Machine-learning estimates, not calculations

{"formula": "CaF2", "case": "+2 state of Mo(i), fluorite-type", "xc": "ML-estimated HSE06", "kinetic barrier to long-range diffusion [eV]": 1.79}
{"formula": "ZrO2", "sg": "P21/c", "case": "Si migration by the interstitial mechanism, monoclinic, charge 0", "xc": "surrogate r2SCAN", "migration barrier [eV]": 2.31}
{"formula": "CdTe", "sg": "F-43m", "case": "Te-site Br with an adjacent Te vacancy carrying total charge -1, zinc-blende", "xc": "ML-predicted r2SCAN", "kinetic barrier to long-range diffusion [eV]": 1.72}
{"formula": "zinc-blende AlAs", "case": "Ta(i) with charge +5", "xc": "ML-estimated r2SCAN", "migration enthalpy [eV]": 2.52}
{"formula": "tetragonal SrTiO3", "case": "vacancy-mediated Te_O (V_O partner) carrying total charge +2", "xc": "surrogate HSE06", "migration barrier [eV]": 1.5}
{"formula": "Sc2O3", "sg": "Ia-3", "case": "migration of interstitial Co, bixbyite, charge +3", "xc": "ML-r2SCAN", "migration barrier [eV]": 2.08}
{"formula": "TiSi2", "sg": "Fddd", "case": "Li migration by the vacancy mechanism, C54, on Ti's site, paired with a vacancy of Ti", "xc": "estimated r2SCAN", "migration barrier [eV]": 3.11}
{"formula": "SnO", "sg": "P4/nmm", "case": "I_O–V_O complex in charge state +1, tetragonal", "xc": "ML-r2SCAN", "kinetic barrier to long-range diffusion [eV]": 2.16}
{"formula": "SiC", "sg": "F-43m", "case": "Zr_Si–V_Si complex [-2], 3C", "xc": "ML-estimated HSE06", "migration barrier [eV]": 4.19}
{"formula": "BN", "sg": "P63/mmc", "case": "+1 state of K(i), hexagonal", "xc": "ML-HSE06", "migration barrier [eV]": 0.35}
{"formula": "CoSi2", "case": "Zr_Si-V_Si pair, fluorite-type", "xc": "ML-estimated r2SCAN", "migration barrier [eV]": 2.03}
{"formula": "Ge", "case": "interstitially diffusing Ag [0], diamond-cubic", "xc": "ML-r2SCAN", "migration energy [eV]": 0.26}
{"formula": "Cu2O", "case": "interstitial B atoms in the -1 charge state, cuprite", "xc": "surrogate HSE06", "long-range migration barrier [eV]": 1.32}
{"formula": "garnet Y3Al5O12", "case": "diffusing Cr interstitials [+3]", "xc": "ML-predicted r2SCAN", "kinetic barrier to long-range diffusion [eV]": 1.24}
{"formula": "orthorhombic Si2N2O", "case": "interstitial B atoms in the +1 charge state", "xc": "surrogate r2SCAN", "migration barrier [eV]": 1.52}
{"formula": "rock-salt MgO", "case": "Cr_int^+2", "xc": "ML-estimated HSE06", "migration energy [eV]": 0.69}
{"formula": "rhombohedral TaLiO3", "sg": "#161", "case": "diffusion of interstitial vanadium, q=0", "xc": "estimated r2SCAN", "migration barrier [eV]": 1.63}
{"formula": "rutile SnO2", "case": "Y_Sn–V_Sn pair with charge -5", "xc": "ML-predicted r2SCAN", "kinetic barrier to long-range diffusion [eV]": 2.72}
{"formula": "zinc-blende ZnTe", "case": "Hf_i in charge state 0", "xc": "ML-r2SCAN", "migration energy [eV]": 1.14}